None of the values below was calculated or measured; each is a machine-learned estimate of what the named method would yield. Some random noise has been added.

Note on silicon occupying one Se site and an adsorbed manganese atom side by side in MoSe₂ monolayer: defect binding energy (pair and separate parts all uncharged, positive means bound) with estimated DFT-HSE06 is 1.7 eV.
The estimated DFT-HSE06 functional places the pairing energy for neutral pair from neutral constituents (positive if bound) for an As-for-Cd substitution paired with a Bi-for-Te substitution in cadmium telluride at about 1.63 eV.
For the trap binding energy (last interstitial only, all species neutral, positive if trapped) for elemental silicon-I containing a single tantalum interstitial attached to a vacancy decorated with one B on adjacent substitutional sites, the estimated DFT-HSE06 value is 4.2 eV.
The pair binding strength (energy by which the neutral pair lies below its separate neutral constituents) that estimated DFT-HSE06 assigns to one aluminum atom adsorbed on the sheet immediately neighbouring an adsorbed molybdenum atom in WS₂ monolayer is 1.46 eV.
For a system consisting of the Feᵢ-V_Hf complex in monoclinic HZO (Pc, compositionally ordered alloy), the estimated DFT-HSE06 association energy (neutral defects, positive = bound) is 8.63 eV.
For the Re_In–Ba_In pair in zinc-blende InP (F4̄3m), estimated DFT-HSE06 gives the pair binding energy for neutral defects (> 0 is attractive) as about 1.2 eV.
This section concerns Ru(0001) on tugarinovite-type MoO₂(010) with 9.9 carbon atoms per square nanometre trapped beneath the film (remark: not checked against measurements), whose interfacial work of separation in estimated DFT-r2SCAN is about 1.6 J/m2.
Based on estimated DFT-r2SCAN, the segregation energy (minimum dopant energy over interface sites minus its energy within the semiconductor) for an interface between Hf₅Ge₃ (Mn5Si3 type) and Si(111) containing the Co_i defect (remark: an idealized interface) is estimated at -2.94 eV.
Our estimated DFT-r2SCAN estimate of the segregation energy per atom (most stable interface position minus a position inside the semiconductor) for gallium at a site normally held by Si located at the Si(001)/a-Zr₀.₆Tm₀.₄O₁.₅₄N₀.₁₇ boundary (remark: an idealized interface; a learned potential made the glass) is -0.61 eV.
Entry for gold at an interstitial site located at the Si(001)/Ti₃Cu₄ boundary (remark: an idealized interface): estimated DFT-r2SCAN best-site segregation energy = about -2.8 eV.
In this work, the binding energy (positive if they attract) (between neutral defects) for Hf on Cd's site next to O on Te's site in zinc-blende CdTe (F-43m) at the estimated DFT-HSE06 level is 2.0 eV.
[estimated r²SCAN+rVV10] The relaxed interfacial work of separation for the TiN(001)/BaO-terminated cubic perovskite-type BaTiO₃(001) junction incorporating a sheet density of 1.0e15 hydrogen atoms per cm² (remark: this method failed a lab check: a work of adhesion's change between two substrates) is about 0.4 J/m2.
Entry for the Rh₂Ge/SiGe(001) interface with the S_Si substitutional defect (remark: an idealized interface): estimated DFT-r2SCAN energy of segregation (dopant at the optimal interface site minus dopant in the semiconductor) = -2.0 eV.
Modelling the ErGa₂/SiGe(001) heterointerface hosting tellurium at a site normally held by Si (remark: an idealized interface) with estimated DFT-r2SCAN, one finds that the interface segregation energy (lowest-energy interface site minus semiconductor bulk site) is about -2.1 eV.
At the estimated DFT-r2SCAN level, the dopant segregation energy (best interface site relative to the semiconductor interior, negative if the interface is preferred) for an extra iron atom between lattice sites sitting between the Co film and the Ge(110) surface (remark: an idealized interface) is about -3.0 eV.
The estimated DFT-r2SCAN prediction for the interfacial segregation energy (energy at the preferred interface site, taking the semiconductor interior as zero) of boron at an interstitial site sitting between the Li film and the Si(111) surface (remark: an idealized interface) is -4.0 eV.
The estimated DFT-HSE06 prediction for the binding energy (positive if they attract) (between neutral defects) of the complex formed by Cr replacing Ge and Se replacing Si (CrGe–SeSi) in zincblende Si0.5Ge0.5 (ordered alloy structure) is 2.0 eV.
